amorphous In51Si34Zn10Al5 oxide; ML-r2SCAN+rVV10 (remark: a learned potential made the glass); ΔE_f: -2.28 eV/atom
amorphous Sb11Se73Ta16; ML-r2SCAN+rVV10 (remark: a learned potential made the glass); E: 22.2 GPa
R-3m B(01-12) on P63mc ZnO(10-10); ML-r2SCAN+rVV10 (remark: this method failed a lab check); W_sep: 2.95 J/m2
amorphous Si75Co14Ge11 oxide; ML-r2SCAN+rVV10 (remark: a learned potential made the glass); E: 63 GPa